Estimates for ideal, clean interfaces

* AlP(110) [F-43m]/Ca3WO6(010) [P21/c] junction: ML-r²SCAN+rVV10 work of separation per unit area 1.99 J/m2
* YSi2(101) [I41/amd]/ScAlN2(100) [Pmc21] [wurtzite (11-20)] junction: ML-r²SCAN+rVV10 (remark: this method failed a lab check: work of separation) work of separation per unit area 1.93 J/m2
* Pm-3n Mo3Ge(100) on Pnma Ni2Si(001): ML-r²SCAN+rVV10 work of separation per unit area 4.58 J/m2
* WO3(001) [P4/nmm]/LiBr(100) [Fm-3m] junction: ML-r²SCAN+rVV10 work of separation per unit area 0.3 J/m2
* MoP2(010) [Cmc21]/Al(111) [Fm-3m] junction: ML-r²SCAN+rVV10 work of separation per unit area 1.59 J/m2
* V(110) on Ta2O5(111) (B-type pentoxide structure): ML-r²SCAN+rVV10 (remark: this method failed a lab check: a work of adhesion's change between two substrates) interface separation energy 2.74 J/m2
* NiSb(10-11) [P63/mmc]/Sb(0001) [R-3m] junction: ML-r²SCAN+rVV10 work of separation per unit area 1.23 J/m2
* MgAu(110) [Pm-3m]/Sn(110) [I41/amd] junction: ML-r²SCAN+rVV10 work of separation per unit area 1.39 J/m2
* CaMg2Sb2(0001) [P-3m1]/Li2Se(111) [Fm-3m] junction: ML-r²SCAN+rVV10 work of separation per unit area 0.44 J/m2
* V2AlC(0001) [P63/mmc]/ScTaO4(010) [P2/c] junction: ML-r²SCAN+rVV10 (remark: this method failed a lab check: work of separation) work of separation per unit area 2.04 J/m2
* Pm-3m Ti3InN(111) on P-3m1 HfSe2(0001): ML-r²SCAN+rVV10 (remark: this method failed a lab check: work of separation) work of separation per unit area 1.25 J/m2
* Ni2B(211) [I4/mcm]/Ni3Si(100) [Pm-3m] junction: ML-r²SCAN+rVV10 work of separation per unit area 4.72 J/m2
* R-3m Sb(0001) on R-3m MoB2(10-14): ML-r²SCAN+rVV10 work of separation per unit area 1.2 J/m2
* PtCoO2(01-12) [R-3m]/TiAl(101) [P4/mmm] junction: ML-r²SCAN+rVV10 work of separation per unit area 3.62 J/m2
* Nb5Si3(101) [I4/mcm]/Hf3Ge2(110) [P4/mbm] junction: ML-r²SCAN+rVV10 work of separation per unit area 4.3 J/m2
* Pnnm CrB4(101) on P63/mmc Zr(0001): ML-r²SCAN+rVV10 work of separation per unit area 4.86 J/m2
* NiGe(011) (MnP structure) with a NiAl(110) overlayer: ML-r²SCAN+rVV10 (remark: this method has passed no lab check, and failed one on pairs that react) interface separation energy 2.55 J/m2
* BaSnO3(100) [Pm-3m]/RbCaF3(100) [Pm-3m] junction: ML-r²SCAN+rVV10 work of separation per unit area 1.05 J/m2
* SrZrO3(100) [Pm-3m]/ScPtSb(100) [F-43m] junction: ML-r²SCAN+rVV10 work of separation per unit area 1.31 J/m2
* Ag2F(10-10) [P-3m1]/HfSi2(010) [Cmcm] junction: ML-r²SCAN+rVV10 work of separation per unit area 2.77 J/m2
* Pt2B(0001) [P63/mmc]/YCu5(0001) [P6/mmm] junction: ML-r²SCAN+rVV10 work of separation per unit area 4.43 J/m2
* MgSiN2(100) (β-NaFeO2 structure) with a Pd(001) overlayer: ML-r²SCAN+rVV10 (remark: this method failed its lab check) interface separation energy 2.44 J/m2
* AlB2(0001) [P6/mmm]/TaB2(10-11) [P6/mmm] junction: ML-r²SCAN+rVV10 work of separation per unit area 2.7 J/m2
* NbB(010) [Cmcm]/SrCO3(101) [Pnma] junction: ML-r²SCAN+rVV10 (remark: this method failed a lab check: work of separation) work of separation per unit area 0.89 J/m2
* Sn(100) [I41/amd]/ZrO2(100) [P42/nmc] junction: ML-r²SCAN+rVV10 (remark: this method failed a lab check: work of separation) work of separation per unit area 0.6 J/m2
* I4/mmm Na2HgO2(110) on P213 RuSi(110): ML-r²SCAN+rVV10 work of separation per unit area 2.22 J/m2
* HfO2(001) [P42/nmc]/B(01-12) [R-3m] junction: ML-r²SCAN+rVV10 work of separation per unit area 3.01 J/m2
* YPt3(110) [Pm-3m]/AlInAs2(100) [P-4m2] [zincblende (110)] junction: ML-r²SCAN+rVV10 (remark: this method failed a lab check: work of separation) work of separation per unit area 3 J/m2
* ScGe(010) [Cmcm]/Ni3Sn4(100) [C2/m] junction: ML-r²SCAN+rVV10 work of separation per unit area 2.53 J/m2
* PtSn(10-10) [P63/mmc]/Ta2O5(110) [C2/c] junction: ML-r²SCAN+rVV10 (remark: this method failed a lab check: work of separation) work of separation per unit area 1.06 J/m2
* ZrO2(001) [P42/nmc]/LiC(011) [Immm] junction: ML-r²SCAN+rVV10 work of separation per unit area 0.84 J/m2
* KPrO2(10-14) [R-3m]/MoO3(100) [Pnma] junction: ML-r²SCAN+rVV10 work of separation per unit area 1.05 J/m2